Output of a DFT surrogate for real and hypothetical materials (not calculations):

## amorphous Ge47Ti20Se19Te14
ML-DFT-HSE06 results
remark: a learned potential made the glass
estimated gap without tail states: 1.74 eV

## Ir3Se4 (C2/m), (20-1) surface
ML-DFT-r2SCAN results
work function: 4.96 eV